Machine-learning estimates, not calculations

1. wurtzite AlN (P6<sub>3</sub>mc, no. 186), nearest-neighbor Na<sub>i</sub>–Ca<sub>Al</sub> pair: estimated HSE association energy (energy cost of separating the pair) for Ca<sub>Al</sub>[+] + Na<sub>i</sub>[+] -> (Ca<sub>Al</sub>-Na<sub>i</sub>)[2+] 0.01 eV
2. zinc-blende AlAs (F-43m), interstitial Be next to interstitial Co: estimated HSE association energy (energy cost of separating the pair) for Be<sub>i</sub>[2+] + Co<sub>i</sub>[+] -> (Be<sub>i</sub>-Co<sub>i</sub>)[3+] -0.68 eV
3. 4H-SiC (P6<sub>3</sub>mc, no. 186), nearest-neighbor Nb<sub>Si</sub>–B<sub>Si</sub> pair: ML-predicted HSE (remark: shallow levels aren't counted) charge-state transition level (−/2−) under the CBM 0.08 eV
4. titanium oxide TiO<sub>2</sub> (P4<sub>2</sub>/mnm, no. 136), rhenium diffusing interstitially, rutile, net charge +4: ML-predicted HSE migration barrier 2.02 eV
5. quartz-type GeO<sub>2</sub>, nearest-neighbor O<sub>i</sub>–Vac<sub>Ge</sub> pair: ML-predicted HSE (remark: shallow levels aren't counted) charge-state transition level (+/0) referenced to the VBM 1.69 eV
6. beta-Si<sub>3</sub>N<sub>4</sub>, nearest-neighbor Vac<sub>Si</sub>–Te<sub>N</sub> pair: ML-HSE (remark: shallow levels aren't counted) charge-state transition level (−/2−) referenced to the VBM 3.44 eV
7. zincite (ZnO), nearest-neighbor Mn<sub>i</sub>–N<sub>O</sub> pair: surrogate HSE (remark: shallow levels aren't counted) charge-state transition level (2+/+) referenced to the VBM 1.29 eV
8. 2H-WSe2 (P63/mmc), Cl on Se's site next to Si on W's site: ML-HSE (remark: shallow levels aren't counted) charge-state transition level (0/−) referenced to the VBM 0.25 eV
9. diamond (C), nearest-neighbor H<sub>i</sub>–F<sub>i</sub> pair: ML-estimated HSE association energy (energy cost of separating the pair) for F<sub>i</sub>[−] + H<sub>i</sub>[0] -> (F<sub>i</sub>-H<sub>i</sub>)[−] 0.51 eV
10. zinc-blende SiGe, nearest-neighbor Sn<sub>Ge</sub>–S<sub>Ge</sub> pair, ordered alloy phase: ML-estimated HSE (remark: shallow levels aren't counted) charge-state transition level (+/0) referenced to the VBM 0.7 eV
11. h-BN (P6<sub>3</sub>/mmc, no. 194), nearest-neighbor Re<sub>B</sub>–C<sub>N</sub> pair: estimated HSE association energy (energy cost of separating the pair) for neutral defects 3.07 eV
12. rutile SnO2 (P42/mnm), Be on Sn's site next to interstitial C: ML-HSE association energy (energy cost of separating the pair) for Be<sub>Sn</sub>[−] + C<sub>i</sub>[4+] -> (Be<sub>Sn</sub>-C<sub>i</sub>)[3+] 4.24 eV